Neutral V(Mn) in intermetallic La₃Mn₂Ga₉ (Immm) (Mn-rich) was studied in ML-DFT (r2SCAN), where its E_f equals 0.69 eV.
Within ML-r2SCAN+rVV10, Bi₂Te₃ (0001) [R3̄m] covered by Ta₂C (011̄1) [P3̄m1] (remark: this method failed a lab check) is found to have a work of separation (WoS) of 1.30 J/m^2.
The (0001) surface of Na2ThP2 (P-3m1) was studied in ML-r2SCAN+rVV10, where its valence band maximum below the vacuum level equals 2.65 eV.
Within ML-HSE06+SOC, MgS/Al₀.₂₅Ga₀.₇₅As₀.₅₆₂₅Sb₀.₄₃₇₅, coherently strained to (001)-oriented InAs (remark: this method failed a lab check) is found to have a valence band offset (MgS relative to Al₀.₂₅Ga₀.₇₅As₀.₅₆₂₅Sb₀.₄₃₇₅) of -2.25 eV.
Within ML-DFT (r2SCAN), the manganese iron nickel boride MnFeNi₄B₈ (R3̄m) is found to have a predicted E_gap of 0.00 eV.
Within an ML model of the study of adsorption in HSE06+D4 (starting from r2SCAN's structures), a Sr₃CeBeCu₄Ni₈(1 1 2) slab (P4/mmm) is found to have a HSE06-D4 adsorption energy of CO of -2.51 eV.
Co₂MnGe (100) [Fm3̄m]/PrOCl (001) [P4/nmm] was studied in ML-r2SCAN+rVV10 with HSE06 band edges (remark: this method failed a lab check; 4f levels left out), where its Schottky barrier to the conduction band equals 1.85 eV.
β-AlIn₀.₂₅Ga₀.₇₅O₃/β-AlGaO₃, coherently strained to (2̄01)-oriented β-Al₁.₂₅In₀.₅Ga₀.₂₅O₃ was studied in an ML model of a dielectric-dependent hybrid+SOC (remark: this method failed a lab check), where its conduction band offset (β-AlGaO₃ relative to β-AlIn₀.₂₅Ga₀.₇₅O₃) equals 0.15 eV.
AgPr2OsO6 (P21/c) was studied in ML-hybrid DFT (HSE06) (remark: 4f levels left out), where its predicted E_gap equals 2.24 eV.
Within ML-r2SCAN+U, the calcium manganese fluoride CaMnF₄ (I4/mcm) (at 300 K) is found to have an isotopically pure lattice thermal conductivity of 3.5 W m-1 K-1.
Within ML-r2SCAN+rVV10, the technetium oxide Tc₂O₇ (P2₁2₁2₁) is found to have an average electron effective mass of 7.1 m0.
The (201) surface of Ta2Bi2O (Cmmm) was studied in ML-DFT (r2SCAN), where its work function equals 4.06 eV.
VRh on H-terminated diamond(111) was studied in ML-DFT (r2SCAN), where its areal energy density of the interface equals 1.14 J/m^2.
KRhUS3 (Cmcm) was studied in ML-hybrid DFT (HSE06), where its predicted E_gap equals 0.00 eV.
Within ML-r2SCAN+D3, melt-quenched amorphous As₁₈Te₁₃Se₆₉ (at.%) (remark: a learned potential made the glass) is found to have a formation energy of 0.05 eV/atom.
Within ML-r2SCAN+rVV10, the calcium indium telluride Ca₂In₂Te₅ (P3̄m1) is found to have a lattice contribution to the thermal conductivity at 300 K (directional average, single isotope per element, r2SCAN + BTE) of 3.06 W m-1 K-1.
Within ML-DFT (r2SCAN), the lanthanum aluminum gallium oxide LaAlGa₄O₉ (P1̄) (remark: without LO-TO splitting) is found to have a highest-frequency Γ mode without LO–TO splitting of 823 1/cm.
intermetallic NiAuPt₂ (R3̄m) was studied in ML-DFT (r2SCAN), where its ΔEf equals -0.06 eV/atom.
a film of BaNb on HfO₂ was studied in ML-DFT (r2SCAN) (remark: a learned potential made the glass; this method failed a lab check), where its effective work function equals 3.25 eV.
the cesium silver zirconium sulfide CsAgZrS₄ (P1̄) was studied in ML-DFT (r2SCAN), where its hole effective mass equals 1.48 m0.
Within ML-DFT (r2SCAN), intermetallic Rh₃Ir₂Pd (P4/mmm) is found to have an electron-phonon resistivity at 300 K of 10.8 uOhm cm.
Within ML-DFT (r2SCAN), the scandium titanium tin nitride Sc₇Ti₁₃Sn₉N₁₁ (I4mm) is found to have a shear modulus G of 68 GPa.
Within an ML model of a dielectric-dependent hybrid+SOC, β-Al0.75Ga1.25O3/β-Al1.25In0.25Ga0.5O3 on β-Al1.25In0.25Ga0.5O3(−201) (remark: this method failed a lab check) is found to have a valence band offset (β-Al₀.₇₅Ga₁.₂₅O₃ relative to β-Al₁.₂₅In₀.₂₅Ga₀.₅O₃) of -0.04 eV.
intermetallic SrTi₂Sn₂ (P4/nmm) was studied in ML-DFT (r2SCAN), where its predicted E_gap equals 0.00 eV.